{"compound": "BaCu2SnS4", "space_group": "Cc, #9", "method": "ML-r2SCAN+rVV10 and r2SCAN", "maximum shear piezoelectric coefficient d [pC/N]": 12.3}
{"compound": "AgLiGa2S2Se2", "space_group": "C2, #5", "method": "ML-r2SCAN+rVV10 and r2SCAN", "maximum shear piezoelectric coefficient d [pC/N]": 9.0}